Estimated by a model fitted to DFT

La(111) bonded to IrO₂(110) | ML-estimated r²SCAN+rVV10 (remark: this method has passed no lab check, and failed one on pairs that react) | ideal work of separation (W_sep): 5.07 J/m^2
CsCl-type PrHg(110) on a tetragonal Ni₃P(110) substrate | ML-estimated r²SCAN+rVV10 | separation work: 2.5 J/m^2
orthorhombic Bi₂S₃(100) on a tetragonal CuGaSe₂(101) substrate | ML-estimated r²SCAN+rVV10 | separation work: 0.33 J/m^2
Co(0001) bonded to NiGe(011) | ML-estimated r²SCAN+rVV10 (remark: this method has passed no lab check, and failed one on pairs that react) | ideal work of separation (W_sep): 2.96 J/m^2
Ti(0001) on Y2Si2O7(111) (thortveitite structure) | ML-estimated r²SCAN+rVV10 (remark: this method failed a lab check: a work of adhesion's change between two substrates) | ideal work of separation (W_sep): 2.25 J/m^2
hexagonal YB₂(112̄0) on a tetragonal PrOI(001) substrate | ML-estimated r²SCAN+rVV10 (remark: this method failed a lab check: work of separation) | separation work: 0.46 J/m^2
cubic VN(100) on a tetragonal PbTiO₃(100) substrate | ML-estimated r²SCAN+rVV10 (remark: this method failed a lab check: work of separation) | separation work: 2.46 J/m^2
Chevrel-phase Mo₃Te₄(011̄2) on a cubic CdS(110) substrate | ML-estimated r²SCAN+rVV10 (remark: this method failed a lab check: work of separation) | separation work: 0.37 J/m^2
Immm Ti3B4(001) on P-6m2 MoP(10-10) | ML-estimated r²SCAN+rVV10 | separation work: 4.32 J/m^2
cubic Ir(111) on a cubic FeNi₃(100) substrate | ML-estimated r²SCAN+rVV10 | separation work: 5.32 J/m^2
cubic SrPd₂(110) on a tetragonal Pb₂ZrTiO₆(110) [perovskite (100)] substrate | ML-estimated r²SCAN+rVV10 (remark: this method failed a lab check: work of separation) | separation work: 1.43 J/m^2
RuAl(110) bonded to TiAl-terminated Ti₃AlN(001) | ML-estimated r²SCAN+rVV10 (remark: this method has passed no lab check, and failed one on pairs that react) | ideal work of separation (W_sep): 4.02 J/m^2
β-K₂SO₄(100) on an α-SnWO₄(010) substrate | ML-estimated r²SCAN+rVV10 | separation work: 0.49 J/m^2
orthorhombic SrCaSi(001) on a rhombohedral ZnSnF₆(011̄2) substrate | ML-estimated r²SCAN+rVV10 | separation work: 2.1 J/m^2
cubic YB₆(110) on a hexagonal LaSeF(101̄0) substrate | ML-estimated r²SCAN+rVV10 (remark: this method failed a lab check: work of separation) | separation work: 0.74 J/m^2
bct Pa(101) on a tetragonal Ca₂ZnN₂(001) substrate | ML-estimated r²SCAN+rVV10 (remark: this method failed a lab check: work of separation) | separation work: 3.16 J/m^2
Im-3m Na(110) on P42/mnm MnO2(100) | ML-estimated r²SCAN+rVV10 (remark: this method failed a lab check: work of separation) | separation work: 1.76 J/m^2
fcc Cu(110) on a zircon-type TbVO₄(100) substrate | ML-estimated r²SCAN+rVV10 (remark: this method failed a lab check: work of separation) | separation work: 1.1 J/m^2
CuAu(101) bonded to CoO-terminated PtCoO₂(011̄1) | ML-estimated r²SCAN+rVV10 (remark: this method has passed no lab check, and failed one on pairs that react) | ideal work of separation (W_sep): 1.99 J/m^2
TaN(101̄0) (P6̄m2) on a L10 NbIr(101) substrate | ML-estimated r²SCAN+rVV10 | separation work: 3.18 J/m^2
P21/m ZrTe3(001) on Pm-3m TmTl(110) | ML-estimated r²SCAN+rVV10 | separation work: 1.38 J/m^2
AlB2-type ThNi₂(101̄1) on an orthorhombic MoO₃(100) substrate | ML-estimated r²SCAN+rVV10 (remark: this method failed a lab check: work of separation) | separation work: 3.49 J/m^2
P4/mmm MnIr(110) on P-3m1 La2O3(01-11) | ML-estimated r²SCAN+rVV10 (remark: this method failed a lab check: work of separation) | separation work: 1.71 J/m^2
cubic ZrIr₃(111) on a tetragonal CaHI(001) substrate | ML-estimated r²SCAN+rVV10 (remark: this method failed a lab check: work of separation) | separation work: 0.58 J/m^2
cubic GeTe(100) on a tetragonal CdSiAs₂(101) substrate | ML-estimated r²SCAN+rVV10 | separation work: 0.38 J/m^2
hexagonal Ni₃N(101̄1) on an orthorhombic As₂SO₆(001) substrate | ML-estimated r²SCAN+rVV10 (remark: this method failed a lab check: work of separation) | separation work: 1.31 J/m^2
hexagonal Ta₂AlC(0001) on a rhombohedral IrF₃(011̄2) substrate | ML-estimated r²SCAN+rVV10 (remark: this method failed a lab check: work of separation) | separation work: 3.38 J/m^2
α-Ti₃AlC₂(0001) on a cubic MgS(100) substrate | ML-estimated r²SCAN+rVV10 (remark: this method failed a lab check: work of separation) | separation work: 1.96 J/m^2
CaCu5-type ThIr₅(101̄0) on an orthorhombic Pt₂Ge₃(201) substrate | ML-estimated r²SCAN+rVV10 | separation work: 3.41 J/m^2
cubic Fe(111) on a cubic RuAl(100) substrate | ML-estimated r²SCAN+rVV10 | separation work: 4.68 J/m^2
P-4m2 AlGaAs2(100) [zincblende (110)] on F-43m BP(110) | ML-estimated r²SCAN+rVV10 | separation work: 1.51 J/m^2
fcc Cu(100) on a hexagonal Re(101̄1) substrate | ML-estimated r²SCAN+rVV10 | separation work: 4.28 J/m^2